Calculated results with some random noise added

## zircon (ZrSiO4), complex of the O vacancy and an extra H atom between lattice sites at nearest-neighbour separation
approximate HSE06 results
remark: the atom fills the vacancy
+3/+1 thermodynamic level below the CBM: 3.93 eV

## HfZrO4 [Pc], nearest-neighbor pair of W substituting for Hf and Sr replacing a Hf atom, an ordered alloy
approximate HSE06 results
transition level below conduction band (-2/-3): 0.29 eV

## α-quartz SiO2 [P3221], Zr at a Si site beside substitutional S on the O sublattice
approximate HSE06 results
remark: some electrons of S_O–Zr_Si(-2) may be the host's own
charge transition level (-1/-2) below the conduction band minimum: 0.18 eV

## argutite (GeO2), V_Ge vacancy
approximate HSE06 results
remark: v_Ge(-4) may not be converged; v_Ge can rearrange into a lower defect
energy of the -3/-4 transition below the conduction band bottom: 1.27 eV

## β-Ga2O3, V_O vacancy beside Zr in place of one Ga atom
approximate HSE06 results
remark: at or just beyond a band edge in HSE06
CBM-referenced depth of ε(0/-1): -0.14 eV

## wurtzite GaN, substitutional B on the Ga site as a nearest neighbour of Sc occupying one Ga site
approximate HSE06 results
energy of the +1/0 transition below the conduction band bottom: 3.37 eV

## monoclinic HfO2, Sr_Hf-Ti_Hf pair
approximate HSE06 results
remark: the host may rearrange around Sr_Hf–Ti_Hf(0)
0/-2 level below the conduction band minimum: 4.89 eV

## α-Al2O3 [R-3c], V_O defect as a nearest neighbour of Ge occupying one Al site
approximate HSE06 results
remark: Ge_Al–v_O can rearrange into a lower defect
transition level below conduction band (+3/+1): 6.54 eV

## monoclinic ZrO2, nearest-neighbor pair of Ca in place of one Zr atom and an Al_Zr substitution
approximate HSE06 results
remark: the host may rearrange around Al_Zr–Ca_Zr(-1)
transition level below conduction band (-1/-3): 3.29 eV

## 4H-SiC, nearest-neighbor pair of S substituting for C and a P_C substitution
approximate HSE06 results
CBM-referenced depth of ε(+1/0): 0.18 eV

## h-BN [P63/mmc], B monovacancy as a nearest neighbour of C occupying one B site
approximate HSE06 results
transition level below conduction band (0/-1): 2.84 eV

## 2H-WS2, first-neighbour pair formed by Cl substituting for S and the V_W defect
approximate HSE06 results
energy of the 0/-1 transition below the conduction band bottom: 1.24 eV

## InGaZnO4 [P2/m], Zn substituting for Ga, an ordered alloy
approximate HSE06 results
CBM-referenced depth of ε(+1/0): 2.64 eV